interface between Sn(100) and graphite-type C(0001) by ML-r²SCAN+rVV10 (remark: this method failed a lab check) -> equilibrium wetting angle θeq 110 degrees